# Neural-network predictions for materials that may not exist

With an ML model of the study of a defect (r2SCAN, against HSE06's band edges), we obtain for Al on Cu's site in CaYCuHgO4 in P2/m (remark: further charges may be stable) a defect formation enthalpy at mid-gap E$_F$ under the growth conditions most favourable to the defect of 4.26 eV.